Machine-learning estimates for materials that may not exist (not first-principles results).

BaGaIn2Sn (I4mm), (101) surface; ML-r2SCAN meta-GGA; surface energy 0.58 J/m²